Estimates for ideal, clean interfaces

We ran ML-estimated r²SCAN+rVV10 on MoP(10-10) [P-6m2]/TiN(100) [Fm-3m] and found that its W_sep is 1.6 J m-2. When SrSn(001) [Cmcm]/In2Si2O7(010) [C2/m] is calculated with ML-estimated r²SCAN+rVV10 (remark: this method failed a lab check: work of separation), the W_sep is 2 J m-2. We ran ML-estimated r²SCAN+rVV10 on MgCu2(110) [Fd-3m]/SiO2(100) [P4_12_12] (remark: this method failed a lab check: work of separation) and found that its W_sep is 2.8 J m-2. When ThN(110) [Fm-3m]/BiGaO3(010) [Pcca] is calculated with ML-estimated r²SCAN+rVV10 (remark: this method failed a lab check: work of separation), the W_sep is 2.5 J m-2.